Surrogate-model predictions

tetragonal Nb3B2 (100)/cubic zirconium nitride (100)
functional: ML-r2SCAN+rVV10
work of separation: 3.59 J/m²

tetragonal Ti5Te4 (100)/cubic molybdenum (110)
functional: ML-r2SCAN+rVV10
work of separation: 1.67 J/m²

tungsten (100) (Im-3m)/cubic cobalt disilicide (110)
functional: ML-r2SCAN+rVV10
work of separation: 4.86 J/m²

tetragonal iron platinum (101)/cubic yttrium dodecaboride (111)
functional: ML-r2SCAN+rVV10
work of separation: 4.92 J/m²

cubic nickel monoaluminide (110)/rhombohedral RbHoSe2 (10-14)
functional: ML-r2SCAN+rVV10
remark: this method failed a lab check: work of separation
work of separation: 0.76 J/m²

cubic ZrRu (110)/hexagonal palladium silicide (0001)
functional: ML-r2SCAN+rVV10
work of separation: 3.65 J/m²

hexagonal niobium nitride (10-10)/orthorhombic palladium monosilicide (011)
functional: ML-r2SCAN+rVV10
work of separation: 1.57 J/m²

hexagonal Zr5Al3C (0001)/cubic TiRu (111)
functional: ML-r2SCAN+rVV10
work of separation: 4.38 J/m²

monoclinic tantalum triselenide (001)/monoclinic Cu6Sn5 (100)
functional: ML-r2SCAN+rVV10
work of separation: 0.86 J/m²

tungsten (100) (Pm-3n)/cubic beryllium selenide (100)
functional: ML-r2SCAN+rVV10
remark: this method failed a lab check: work of separation
work of separation: 2.55 J/m²

tetragonal Hf2Ge (101)/cubic YMg (110)
functional: ML-r2SCAN+rVV10
work of separation: 2.35 J/m²

Cmcm TaB(001) on P63/mmc Zr(10-11)
functional: ML-r2SCAN+rVV10
work of separation: 4.73 J/m²

cubic beryllium sulfide (110)/orthorhombic GeAsSe (001)
functional: ML-r2SCAN+rVV10
work of separation: 0.21 J/m²

cubic gold (110)/monoclinic yttrium niobate (010)
functional: ML-r2SCAN+rVV10
remark: this method failed a lab check: work of separation
work of separation: 0.57 J/m²

hexagonal Mo2GaC (0001)/trigonal Ni2In3 (0001)
functional: ML-r2SCAN+rVV10
work of separation: 3.14 J/m²

calcium (001) on a titanium carbide (110) substrate
functional: ML-r2SCAN+rVV10
remark: this method has passed no lab check, and failed one on pairs that react
work of separation: 2.75 J/m²

cubic YMg (110)/cubic Cu3Au (110)
functional: ML-r2SCAN+rVV10
work of separation: 3.24 J/m²

Pnma Co2Si(001) on Pnma TiSi(001)
functional: ML-r2SCAN+rVV10
work of separation: 3.47 J/m²

cubic rubidium iodide (110)/cubic thallium chloride (110)
functional: ML-r2SCAN+rVV10
work of separation: 0.27 J/m²

cubic gold (100)/hexagonal yttrium disilicide (11-20)
functional: ML-r2SCAN+rVV10
work of separation: 2.21 J/m²

cubic Nb3Au (100)/hexagonal ruthenium (0001)
functional: ML-r2SCAN+rVV10
work of separation: 4.8 J/m²

hexagonal terbium (0001)/titanium disilicide (010) (Fddd)
functional: ML-r2SCAN+rVV10
work of separation: 3.19 J/m²

P6/mmm BaAg5(0001) on P63/mmc Be(0001)
functional: ML-r2SCAN+rVV10
work of separation: 2.25 J/m²

tetragonal pentaniobium trisilicide (100)/orthorhombic Sr3GeO (010)
functional: ML-r2SCAN+rVV10
remark: this method failed a lab check: work of separation
work of separation: 1.7 J/m²

hexagonal Ti2GaC (0001)/cubic HfMo2 (110)
functional: ML-r2SCAN+rVV10
work of separation: 4.08 J/m²

orthorhombic cobalt monoboride (110)/orthorhombic LiC (101)
functional: ML-r2SCAN+rVV10
remark: this method failed a lab check: work of separation
work of separation: 1.73 J/m²

cubic AuZn (110)/hexagonal NbAu2 (10-11)
functional: ML-r2SCAN+rVV10
work of separation: 2.97 J/m²

cubic TmNiSb (110)/tetragonal copper gallium sulfide (110)
functional: ML-r2SCAN+rVV10
work of separation: 1.44 J/m²

cubic YbIn (110)/orthorhombic dinickel germanide (100)
functional: ML-r2SCAN+rVV10
work of separation: 2.67 J/m²

orthorhombic hafnium digermanide (010)/tetragonal barium orthostannate (001)
functional: ML-r2SCAN+rVV10
remark: this method failed a lab check: work of separation
work of separation: 0.79 J/m²

cubic TmTl (110)/cubic gallium nitride (110)
functional: ML-r2SCAN+rVV10
remark: this method failed a lab check: work of separation
work of separation: 2.18 J/m²

Fm-3m Rb2Te(111) on Fm-3m Rb2PbCl6(111)
functional: ML-r2SCAN+rVV10
work of separation: 0.42 J/m²